These calculated values have been blurred a little, so none is exact

{"formula": "α-Al2O3", "case": "F at an O site beside C on the O site", "xc": "approximate HSE06", "remark": "C_O–F_O(-1) has rearranged away from the named sites", "binding energy of the -1 complex [eV]": 1.63}
{"formula": "alpha-BeO", "case": "Be vacancy paired with the O vacancy", "xc": "approximate HSE06", "remark": "v_Be–v_O(-4) is lower with its parts further apart; v_Be–v_O(-4) may not be converged", "binding energy of the complex formed via v_Be(-2) + v_O(-2) → v_Be–v_O(-4) [eV]": -1.78}
{"formula": "m-ZrO2", "case": "Ca substituting for Zr and Ca substituting for Zr on neighbouring sites", "xc": "approximate HSE06", "association energy for Ca_Zr(-2) + Ca_Zr(-2) → Ca_Zr–Ca_Zr(-4) [eV]": -0.32}
{"formula": "zinc-blende GaAs", "sg": "F-43m", "case": "N_As-Se_As pair", "xc": "approximate HSE06", "binding energy (attraction positive) for N_As(0) + Se_As(+1) → N_As–Se_As(+1) [eV]": 0.18}
{"formula": "polar orthorhombic HfO2", "case": "substitutional Al on the Hf site with Zr substituting for Hf as its nearest neighbour", "xc": "approximate HSE06", "remark": "the host may rearrange around Al_Hf–Zr_Hf(+2); the host may rearrange around Al_Hf(+1)", "Fermi-level-dependent binding energy at the host's own trapped hole's level [eV]": 0.4}
{"formula": "β-Si3N4", "case": "first-neighbour pair formed by a single Al atom replacing Si and the Si-on-N substitution", "xc": "approximate HSE06", "fixed-charge binding energy (q = -2) [eV]": -1.05}
{"formula": "HfZrO4", "sg": "Pc", "case": "nearest-neighbor pair of Ta substituting for Hf and Si substituting for Hf, an ordered alloy", "xc": "approximate HSE06", "remark": "some electrons of Si_Hf–Ta_Hf(-4) may be the host's own; Si_Hf–Ta_Hf(-4) may not be converged; some electrons of Si_Hf(-2) may be the host's own", "pair binding energy (Si_Hf(-2) + Ta_Hf(-2) → Si_Hf–Ta_Hf(-4)) [eV]": -0.04}
{"formula": "wurtzite AlN", "sg": "P63mc", "case": "first-neighbour pair formed by the B-on-Al substitution and the V_N defect", "xc": "approximate HSE06", "remark": "B_Al–v_N can rearrange into a lower defect", "binding energy (positive if they attract) (between neutral defects) [eV]": 1.25}
{"formula": "4H-SiC", "case": "Cl_C-H_i pair", "xc": "approximate HSE06", "binding energy in the neutral charge state [eV]": 2.05}
{"formula": "wurtzite GaN", "case": "Al_Ga substitution paired with substitutional Fe on the Ga sublattice", "xc": "approximate HSE06", "binding energy (positive if they attract) (Al_Ga(0) + Fe_Ga(-1) → Al_Ga–Fe_Ga(-1)) [eV]": 0.5}
{"formula": "silicon", "case": "Te on Si's site next to interstitial F", "xc": "approximate HSE06", "Fermi-level-dependent binding energy at mid-gap [eV]": 1.21}
{"formula": "bulk 2H-MoS2", "case": "O-on-S substitution and the S monovacancy on neighbouring sites", "xc": "approximate HSE06", "binding energy (positive if they attract) (O_S(0) + v_S(-1) → O_S–v_S(-1)) [eV]": 0.48}
{"formula": "alpha-quartz SiO2", "sg": "P3221", "case": "nearest-neighbor pair of a missing Si atom and a C atom occupying a Si site", "xc": "approximate HSE06", "remark": "C_Si–v_Si(0) may not be converged; C_Si–v_Si can rearrange into a lower defect", "binding energy for all-neutral constituents [eV]": 1.01}
{"formula": "hexagonal La2O3", "case": "extra H atom between lattice sites directly beside a single Y atom replacing La", "xc": "approximate HSE06", "neutral binding energy [eV]": -0.54}
{"formula": "rock-salt MgO", "case": "Li on the Mg sublattice paired with one B atom in place of a host Mg atom at nearest-neighbour distance", "xc": "approximate HSE06", "energy released by the reaction B_Mg(+1) + Li_Mg(-1) → B_Mg–Li_Mg(0) [eV]": 0.99}
{"formula": "zircon, ZrSiO4", "case": "first-neighbour pair formed by Al occupying one Si site and one F atom in place of a host O atom", "xc": "approximate HSE06", "neutral complex dissociation energy [eV]": 6.59}
{"formula": "bixbyite Sc2O3", "case": "1NN complex of the Mg-on-Sc substitution with Mg occupying one Sc site", "xc": "approximate HSE06", "remark": "the host may rearrange around Mg_Sc–Mg_Sc(+2); the host may rearrange around Mg_Sc(+1)", "binding energy (positive if they attract) (Mg_Sc(+1) + Mg_Sc(+1) → Mg_Sc–Mg_Sc(+2)) [eV]": 0.9}
{"formula": "germanium", "case": "nearest-neighbor pair of a V_Ge vacancy and N in place of one Ge atom", "xc": "approximate HSE06", "binding energy (positive if they attract) (N_Ge(0) + v_Ge(-2) → N_Ge–v_Ge(-2)) [eV]": 1.73}
{"formula": "c-In2O3", "case": "N occupying one O site and Mo substituting for In side by side", "xc": "approximate HSE06", "E_B (neutral) [eV]": 2.11}
{"formula": "zinc-blende InP", "case": "substitutional Se on the P site and substitutional O on the P site on neighbouring sites", "xc": "approximate HSE06", "Fermi-level-dependent binding energy at the valence band's top [eV]": 0.07}
{"formula": "zinc-blende AlAs", "sg": "F-43m", "case": "nearest-neighbour pair of a single As vacancy and one Be atom in place of a host Al atom", "xc": "approximate HSE06", "binding energy at E_F = the valence band's top [eV]": 1.64}
{"formula": "wurtzite ZnO", "case": "complex of substitutional silver on the zinc sublattice and fluorine substituting for oxygen", "xc": "approximate HSE06", "complex binding energy for total charge 0 [eV]": 0.46}
{"formula": "β-Ga2O3", "case": "nearest-neighbour configuration of Li substituting for Ga and Li at an interstitial site", "xc": "approximate HSE06", "charge-neutral pair binding energy [eV]": 4.03}
{"formula": "2H-WS2", "sg": "P63/mmc", "case": "O_S substitution next to a V_S vacancy", "xc": "approximate HSE06", "binding energy of the neutral pair [eV]": -0.07}
{"formula": "InGaZnO4", "sg": "P2/m", "case": "interstitial H beside substitutional W on the In sublattice, an ordered alloy", "xc": "approximate HSE06", "energy lowering upon pairing, W_In(+1) + H_i(+1) → W_In–H_i(+2) [eV]": -0.44}
{"formula": "tetragonal SrTiO3", "sg": "I4/mcm", "case": "F occupying one O site next to Sc occupying one Ti site", "xc": "approximate HSE06", "remark": "sensitive to the host's soft mode; the perfect host can distort, which the reference lacks", "E_B (neutral) [eV]": 3.17}